Estimated by a model fitted to DFT

When Cmcm TiSi2(010) on P4/mmm MnPd(001) is calculated with surrogate r2SCAN+rVV10, the W_sep is 3.4 J/m2.
When the copper indium diselenide (101) [I-42d]/copper gallium diselenide (101) [I-42d] interface is calculated with surrogate r2SCAN+rVV10, the W_sep is 0.8 J/m2.
We ran surrogate r2SCAN+rVV10 on the pentavanadium trisilicide (100) [I4/mcm]/thallium hexachloroplatinate (100) [Fm-3m] interface (remark: this method failed a lab check: work of separation) and found that its W_sep is 1.3 J/m2.
When the Hf3AlN (001) [Cmcm]/rhenium (0001) [P6_3/mmc] interface is calculated with surrogate r2SCAN+rVV10, the W_sep is 4.2 J/m2.
We ran surrogate r2SCAN+rVV10 on the hafnium (0001) [P6_3/mmc]/Y4C5 (100) [Pbam] interface and found that its W_sep is 2.3 J/m2.
When the tungsten (100) [Im-3m]/HoTl (110) [Pm-3m] interface is calculated with surrogate r2SCAN+rVV10, the W_sep is 3.7 J/m2.
When Fd-3m NdMg2(111) on Fm-3m Na2S(111) is calculated with surrogate r2SCAN+rVV10 (remark: this method failed a lab check: work of separation), the W_sep is 0.6 J/m2.
When P21/c Co2Al9(001) on P63/mmc GaS(0001) is calculated with surrogate r2SCAN+rVV10 (remark: this method failed a lab check: work of separation), the W_sep is 0.6 J/m2.
When the VIr3 (111) [Pm-3m]/Sb2TeSe2 (0001) [R3m] interface is calculated with surrogate r2SCAN+rVV10 (remark: this method failed a lab check: work of separation), the W_sep is 1.5 J/m2.
When the PdGa (100) [P2_13]/aluminum nitride (10-10) [P6_3mc] interface is calculated with surrogate r2SCAN+rVV10 (remark: this method failed a lab check: work of separation), the W_sep is 2.1 J/m2.
When P4/mmm MnIr(110) on P4/mbm V3B2(100) is calculated with surrogate r2SCAN+rVV10, the W_sep is 5.2 J/m2.
When the copper (100) [Fm-3m]/xenon (111) [Fm-3m] interface is calculated with surrogate r2SCAN+rVV10 (remark: this method failed a lab check: work of separation), the W_sep is 0.3 J/m2.